Estimated by a model fitted to DFT

We ran surrogate r2SCAN+rVV10 on Pm-3m NdZn(111) on I4/mcm V5Si3(101) and found that its work of separation is 3.16 J/m². When fcc Au(111) deposited on tetragonal CuMnAs(100) is calculated with surrogate r2SCAN+rVV10, the work of separation is 2.24 J/m². We ran surrogate r2SCAN+rVV10 on Pm-3m NbRh3(111) on F-43m ZnS(110) (remark: this method failed a lab check: work of separation) and found that its work of separation is 1.89 J/m². We ran surrogate r2SCAN+rVV10 on cubic LaCd(111) deposited on trigonal GeO2(10-10) (remark: this method failed a lab check: work of separation) and found that its work of separation is 3.87 J/m².